Machine-learning estimates, not calculations

With ML-r²SCAN+rVV10, we obtain for a film of Rh(111) on corundum-structured In2O3(01−12) (remark: this method failed a lab check: a work of adhesion's change between two substrates) an ideal work of separation (W_sep) of 2 J/m2.

Calculations on cubic CdSe(110) with a TiO(20-1) overlayer with ML-r²SCAN+rVV10 (remark: this method failed a lab check: work of separation) yield a separation work of 1.2 J/m2.

With ML-r²SCAN+rVV10, we obtain for SrBr2(100) with a ZrGe(001) overlayer (remark: this method failed a lab check: work of separation) a separation work of 0.6 J/m2.

Calculations on SrZn2P2(0001) with a Co2FeAl(111) overlayer with ML-r²SCAN+rVV10 (remark: this method failed a lab check: work of separation) yield a separation work of 3 J/m2.

Calculations on YRh2(110) with a Rh(100) overlayer with ML-r²SCAN+rVV10 yield a separation work of 4.1 J/m2.

Calculations on Pt(100) with a ZrH2(101) overlayer with ML-r²SCAN+rVV10 yield a separation work of 4.4 J/m2.

Calculations on CaMoO4(001) with a HfO2(010) [Pbca] overlayer with ML-r²SCAN+rVV10 yield a separation work of 2 J/m2.

Calculations on FePd(001) with a Ru2B3(10-12) overlayer with ML-r²SCAN+rVV10 yield a separation work of 5 J/m2.

Calculations on SrCl2(110) with a ZrTe3(001) overlayer with ML-r²SCAN+rVV10 (remark: this method failed a lab check: work of separation) yield a separation work of 0.3 J/m2.

Calculations on I41md NbAs(103) on P21/m HfS3(001) with ML-r²SCAN+rVV10 (remark: this method failed a lab check: work of separation) yield a separation work of 0.7 J/m2.

Calculations on BaZrO3(100) with a La2O2Se(0001) overlayer with ML-r²SCAN+rVV10 yield a separation work of 1.3 J/m2.

With ML-r²SCAN+rVV10, we obtain for BaSnO3(100) with a MgRh2O4(100) overlayer a separation work of 2.2 J/m2.

With ML-r²SCAN+rVV10, we obtain for Mo3Ge(100) with a Ru7B3(10-10) overlayer a separation work of 5.3 J/m2.

Calculations on SrSb2O6(10-11) with a NbIr(101) overlayer with ML-r²SCAN+rVV10 (remark: this method failed a lab check: work of separation) yield a separation work of 2.7 J/m2.

With ML-r²SCAN+rVV10, we obtain for FeAs2(101) with a NiO(100) overlayer a separation work of 1.1 J/m2.

With ML-r²SCAN+rVV10, we obtain for K(110) on LaInO3(010) (orthorhombic perovskite structure) (remark: this method failed a lab check: a work of adhesion's change between two substrates) an ideal work of separation (W_sep) of 2.2 J/m2.